# Learned estimates of DFT results for materials that may not exist (not calculations)

[ML-r²SCAN] VPa4Ag3O12 [P1], neutral vacancy on the O sublattice, O-rich: formation energy = 4.82 eV
[ML-r2SCAN+U] Fe2Se3 [R-3c], neutral Fe vacancy, Fe-rich: formation energy = 1.18 eV
[ML-r2SCAN+U+rVV10] MnBr2·H2O [Pnma], neutral H vacancy, H-rich: formation energy = 2.33 eV
[ML-r2SCAN+U] LiCrB2O6H [C2], neutral vacancy on the H sublattice, H-rich: formation energy = 2.27 eV
[ML-r²SCAN] Cd2Fe2Te3P [P-4m2], neutral vacancy on the Te sublattice, Te-rich: formation energy = 2.25 eV
[ML-HSE06] CaLi2SiO4 [Pc], neutral vacancy on the O sublattice, O-rich: formation energy = 6.12 eV
[ML-r²SCAN] Sn7Ru3 [Im-3m], neutral vacancy on the Sn sublattice, Sn-rich: formation energy = 2.10 eV
[ML-r2SCAN+rVV10] Cd2YAsSe2 [P-3m1], neutral vacancy on the Se sublattice, Se-rich: formation energy = 3.49 eV
[ML-r²SCAN] Ca2Hf7O16 [R-3], neutral Ca vacancy, Ca-rich: formation energy = 9.72 eV
[ML-r²SCAN] InSiS [P4/nmm], neutral vacancy on the S sublattice, S-rich: formation energy = 2.29 eV
[ML-r2SCAN+rVV10] TaVTe10Pd2 [Pm], neutral Te vacancy, Te-rich: formation energy = 0.89 eV
[ML-r²SCAN] Y3Ti12Nb5C11N9 [R-3m], neutral C vacancy, C-rich: formation energy = 0.13 eV